Properties predicted by machine learning for possibly hypothetical materials (not calculations):

A molybdenum-on-arsenic substitution (MoAs) in Cu₃AsS₄ (space group I4̄2m) was studied in ML-r2SCAN with HSE06 band edges (remark: further charges may be stable), where its acceptor ionization energy (−1/0) equals 0.74 eV.